Li10H14MnN4O8 [P-1]
functional: ML-DFT-HSE06
estimated smallest direct gap: 3.92 eV

film of NbSb2(001) on HgCdTe2(100) [zincblende (110)]
functional: ML-r²SCAN+rVV10
smallest cross-interface atomic separation: 2.76 Å

FrH4I3 [C2/m]
functional: ML-r²SCAN+rVV10
CB1–CB2 separation: 1.31 eV

Zr3GeAs2 [Immm]
functional: ML-DFT-r2SCAN
max. plasma freq.: 5.39 eV

GeMoF4 [Pmn21]
functional: ML-r²SCAN+U
electron effective mass along the c axis: 1.30 m_0

La5Ga12Sn4Pt15 [R3m]
functional: ML-DFT-r2SCAN
net magnetization: 0.000 Bohr magnetons per atom

Li3YMn2Zr2N6 [Pc]
functional: ML-DFT-r2SCAN
ν: 0.227

Ca6In(CN2)2N3 [P21212]
functional: ML-r²SCAN and PBEsol+U
highest longitudinal piezoelectric constant e: 0.38 C/m²